Estimates from a network trained on simulations for known or invented materials (not calculations)

Calculations on the (11-20) surface of BiAsTeSe2 in R3m with an ML model of the study of adsorption in HSE06+D4 (starting from r²SCAN+rVV10's structures) yield a HSE06-D4 Ead of O of 1.4 eV.
With ML-r²SCAN, we obtain for dilute-limit P incorporation in Al in Fm-3m an enthalpy of solution from the pure element of 0.7 eV.
Calculations on V4Ag3Ge7As21Ru9 in P4/mmm with ML-r²SCAN yield an E_f of -0.2 eV/atom.
Calculations on the V4WZn4 (0 0 1) surface in I4/m with ML-r²SCAN yield a specific surface energy of 1.6 J/m^2.